Rough figures, taken from calculations and perturbed at random

According to approximate HSE06, the V_O-H_i complex in baddeleyite-type HfO2 (remark: the atom fills the vacancy) has a (+3/+1) level measured from the valence band maximum of 1.91 eV.